* Sr6Al13Fe6Ag5Au (Cmcm, orthorhombic): ML-r2SCAN meta-GGA free-carrier plasma frequency 2.06 eV
* Cu3Sr4O12 (Im-3): ML-r²SCAN+U free-carrier plasma frequency 1.11 eV